A neutral Te vacancy in Ac2InTe (R-3m) (Te-rich) was studied in ML-r2SCAN+rVV10, where its E_f equals 4.66 eV.
Within ML-r²SCAN, a neutral O vacancy in Tl2Ir2O7 (Fd-3m) (O-rich) is found to have an E_f of 1.29 eV.